Estimated by a model fitted to DFT

With ML-estimated hybrid DFT (HSE06), we obtain for F on O's site next to W on Zr's site in monoclinic ZrO2 [P21/c] (remark: shallow levels aren't counted) a transition level ε(-2/-1) measured down from the CBM of 0.07 eV.